* cubic Cd1 Mg3 Te4 in #215, Al substituting for Mg, at the defect's most favorable μ limit: ML-r2SCAN+rVV10 with HSE06 band edges (remark: further charges may be stable) energy of defect formation with the Fermi level at the gap centre -0.01 eV
* SiS2 in I-42d, F on S's site, in the growth that favours it most: ML-r2SCAN with HSE06 band edges (remark: further charges may be stable) energy of defect formation with the Fermi level at the gap centre 1.57 eV